crystal, space group, case, functional, result
Sc2Si2O7, Fd-3m, interstitial Mg, "ML-r2SCAN, against HSE06's band edges", depth of the deepest CTL from the closest band edge 1.14 eV
Sc4Ga3Ni10Te2As3, P2/m, -, ML-r²SCAN, figure of merit ρ0λ 18.9 ×10⁻¹⁶ Ω m²
La2SiO5 (10-1) [P2_1/c]/AuI (001) [P4_2/ncm], -, -, ML-r2SCAN+rVV10, closest atomic contact across the interface 2.98 Å
CoVCrMn, P4mm, -, ML-r²SCAN, Fermi-level DOS including spin-orbit effects 0.585 per eV per atom